Estimated by a model fitted to DFT

Si2N2O in Cmc21, vacancy of N next to a vacancy of O; estimated HSE06 (remark: shallow levels aren't counted); (0/-1) level relative to the valence band maximum: 3.42 eV
monoclinic zirconia, Be–C complex (Be_i–C_O); surrogate HSE06 (remark: shallow levels aren't counted); (+8/+6) level relative to the valence band maximum: 2.07 eV
β-gallium oxide in No. 12, Zn–Nb complex (Zn_Ga–Nb_Ga); estimated HSE06 (remark: shallow levels aren't counted); (0/-1) level relative to the valence band maximum: 4.06 eV
wurtzite BeO in P63mc, Sr on Be's site next to interstitial H; ML-HSE06 (remark: shallow levels aren't counted); (+1/-1) level relative to the valence band maximum: 5.59 eV
4H-silicon carbide, vacancy–Te complex (V_C–Te_C); estimated HSE06 (remark: shallow levels aren't counted); (+3/+2) level relative to the valence band maximum: 0.54 eV
zinc oxide, Zn–Hf complex (Zn_i–Hf_Zn); ML-estimated HSE06 (remark: shallow levels aren't counted); (+4/+2) level relative to the valence band maximum: 2 eV
cubic diamond (carbon), Ni–H complex (Ni_i–H_i); surrogate HSE06 (remark: shallow levels aren't counted); (0/-1) level relative to the valence band maximum: 4.03 eV
α-alumina in No. 167, Lu–Ge complex (Lu_Al–Ge_Al); ML-estimated HSE06 (remark: shallow levels aren't counted); (-1/-3) level relative to the valence band maximum: 7.45 eV
β-Si3N4 in P63/m, Al on Si's site next to Li on Si's site; ML-HSE06 (remark: shallow levels aren't counted); (-3/-4) level relative to the valence band maximum: 3.49 eV
bixbyite yttrium oxide, N–K complex (N_i–K_i); ML-HSE06 (remark: shallow levels aren't counted); (+3/+2) level relative to the valence band maximum: 1.46 eV
ceria (CeO2) in No. 225, C–Te complex (C_i–Te_O); surrogate HSE06 (remark: shallow levels aren't counted); (+4/+2) level relative to the valence band maximum: 2.34 eV
h-boron nitride in No. 194, vacancy–Ag complex (V_B–Ag_B); ML-predicted HSE06 (remark: shallow levels aren't counted); (-1/-2) level relative to the valence band maximum: 3.28 eV